Estimated by a model fitted to DFT

Crystal	Functional	Remark	Work of separation [J/m²]
hexagonal zinc oxide (0001)B covered by cubic ScPd₃(111)	estimated r²SCAN+rVV10	this method failed a lab check: work of separation	2.41
R-3m MoB2(10-11) on Pbcn Mo2C(101)	estimated r²SCAN+rVV10	-	5.07
palmierite-type Ba₃P₂O₈(0001) covered by cubic silver bromide (100)	estimated r²SCAN+rVV10	-	0.43
trigonal hafnium diselenide (0001) covered by hexagonal lanthanum(0001)	estimated r²SCAN+rVV10	this method failed a lab check: work of separation	1.93
monoclinic Pd₅B₂(100) covered by orthorhombic cobalt digermanide (201)	estimated r²SCAN+rVV10	-	2.66
Pnma GeS(100) on I-4 ZnAl2Te4(100)	estimated r²SCAN+rVV10	-	0.22
hexagonal zirconium diboride (101̄1) covered by trigonal nickel ditelluride (0001)	estimated r²SCAN+rVV10	-	1.48
tetragonal Hf₅Te₄(110) covered by cubic dysprosium dihydride (110)	estimated r²SCAN+rVV10	-	1.24
orthorhombic silicon disulfide (110) covered by tetragonal Hf₃Te₂(001)	estimated r²SCAN+rVV10	this method failed a lab check: work of separation	0.2
Ba(110) on RhSi(001) (FeSi structure)	estimated r²SCAN+rVV10	this method has passed no lab check, and failed one on pairs that react	2.18
cubic gallium phosphide (110) covered by cubic lithium telluride (111)	estimated r²SCAN+rVV10	-	0.43
tetragonal Nb₃B₂(110) covered by tetragonal dizirconium silicide (101)	estimated r²SCAN+rVV10	-	4.57
P63/mmc Mg(10-10) on Pnma PtSi(101)	estimated r²SCAN+rVV10	-	2.61
zinc-blende zinc telluride (100) covered by hexagonal technetium(101̄0)	estimated r²SCAN+rVV10	this method failed a lab check: work of separation	1.83
rhombohedral LiRhO₂(101̄4) covered by orthorhombic titanium digermanide (111)	estimated r²SCAN+rVV10	this method failed a lab check: work of separation	1.67
Fd-3m La2Zr2O7(110) on F-43m BeSe(110)	estimated r²SCAN+rVV10	-	1.02
trigonal CaCd₂As₂(101̄1) covered by rhombohedral RbTmS₂(101̄4)	estimated r²SCAN+rVV10	-	0.68
I41/amd TbVO4(100) on P21/c NdPO4(001)	estimated r²SCAN+rVV10	-	1.32
hexagonal yttrium diboride (101̄0) covered by orthorhombic Cu₂SnTe₃(010)	estimated r²SCAN+rVV10	-	1.95
monoclinic yttrium niobate (221̄) covered by cubic silicon(111)	estimated r²SCAN+rVV10	-	1.8
Pnma SrV2O6(001) on Fd-3m Ge(110)	estimated r²SCAN+rVV10	-	0.7
Pm-3m YAg(110) on P-31m SrSb2O6(11-20)	estimated r²SCAN+rVV10	this method failed a lab check: work of separation	4
half-Heusler LiAlSi(110) covered by tetragonal pentatungsten trisilicide (110)	estimated r²SCAN+rVV10	this method failed a lab check: work of separation	2.88
cubic Mo₃Ga(110) covered by tetragonal titanium trialuminide (101)	estimated r²SCAN+rVV10	-	4.72